Fe13Ni3 (Amm2), Fe_Ni–Ni_Fe double antisite, charge: 0; ML-r2SCAN; defect formation energy E_form of a closely spaced antisite pair: -0.10 eV
LiBaLuS3 (Cmcm), Li_Lu–Lu_Li double antisite, charge: 0; ML-r²SCAN+rVV10; defect formation energy E_form of a closely spaced antisite pair: 1.50 eV
LaPt3Au2 (P6/mmm), Au_Pt–Pt_Au double antisite, charge: 0; ML-r2SCAN; defect formation energy E_form of a closely spaced antisite pair: 0.32 eV
Ba2La13 (P-1), Ba_La–La_Ba double antisite, charge: 0; ML-r2SCAN; defect formation energy E_form of a closely spaced antisite pair: -0.19 eV
Mg2ZrAlB8 (Pm), B_Zr–Zr_B double antisite, charge: 0; ML-r2SCAN; defect formation energy E_form of a closely spaced antisite pair: 5.87 eV
BaCrGaO4 (C2/m), Ba_Ga–Ga_Ba double antisite, charge: 0; ML-r2SCAN; defect formation energy E_form of a closely spaced antisite pair: 4.33 eV
Y3AsTe3 (P63/m), Te_Y–Y_Te double antisite, charge: 0; ML-r²SCAN+rVV10; defect formation energy E_form of a closely spaced antisite pair: 5.81 eV
Rb3Y3HfS8 (R-3m), Rb_Y–Y_Rb double antisite, charge: 0; ML-r2SCAN; defect formation energy E_form of a closely spaced antisite pair: 2.37 eV
Nb2CSe (P63/mmc), C and Se on each other's sites, charge: 0; ML-r2SCAN; defect formation energy E_form of a closely spaced antisite pair: 3.42 eV
ordered SnSe0.5S1.5 (R-3m), Sn_S–S_Sn double antisite, charge: 0; ML-r²SCAN+rVV10; defect formation energy E_form of a closely spaced antisite pair: 4.04 eV
Cu2SnTe3 (Imm2), Cu_Sn–Sn_Cu double antisite, charge: 0; ML-r²SCAN+rVV10; defect formation energy E_form of a closely spaced antisite pair: 1.06 eV
Cu2HgTeSe4 (I-42m), Cu_Hg–Hg_Cu double antisite, charge: 0; ML-r2SCAN; defect formation energy E_form of a closely spaced antisite pair: 0.11 eV
GeSe (R3m), Ge_Se–Se_Ge double antisite, charge: 0; ML-r²SCAN+rVV10; defect formation energy E_form of a closely spaced antisite pair: 1.74 eV
MgCdGe2P4 (I-4), Cd and Mg on each other's sites, charge: 0; ML-r2SCAN; defect formation energy E_form of a closely spaced antisite pair: -0.01 eV
FeCr2Po4 (C2/m), Cr_Fe–Fe_Cr double antisite, charge: 0; ML-r2SCAN; defect formation energy E_form of a closely spaced antisite pair: 0.20 eV
In3RuO6 (R-3), In_Ru–Ru_In double antisite, charge: 0; ML-r2SCAN; defect formation energy E_form of a closely spaced antisite pair: 0.20 eV
Ni3RhTe8 (C2/m), Ni and Rh on each other's sites, charge: 0; ML-r2SCAN; defect formation energy E_form of a closely spaced antisite pair: 0.32 eV
AuGaO2 (P63/mmc), Au and Ga on each other's sites, charge: 0; ML-r2SCAN; defect formation energy E_form of a closely spaced antisite pair: 4.90 eV
SrScSi4N7 (Pna21), Sr_Si–Si_Sr double antisite, charge: 0; ML-r2SCAN; defect formation energy E_form of a closely spaced antisite pair: 6.47 eV
La2Te3 (R-3m), La_Te–Te_La double antisite, charge: 0; ML-r²SCAN+rVV10; defect formation energy E_form of a closely spaced antisite pair: 6.15 eV
Ca24Hf3IrO32 (Pm-3m), Hf and Ca on each other's sites, charge: 0; ML-r2SCAN; defect formation energy E_form of a closely spaced antisite pair: 0.58 eV
LaFeIn5 (P4/mmm), In_Fe–Fe_In double antisite, charge: 0; ML-r2SCAN; defect formation energy E_form of a closely spaced antisite pair: 1.31 eV
BaSi2 (P6/mmm), Si_Ba–Ba_Si double antisite, charge: 0; ML-r2SCAN; defect formation energy E_form of a closely spaced antisite pair: 4.22 eV
Sr3MgNb2O9 (P-3m1), Mg_Nb–Nb_Mg double antisite, charge: 0; ML-r2SCAN; defect formation energy E_form of a closely spaced antisite pair: 1.25 eV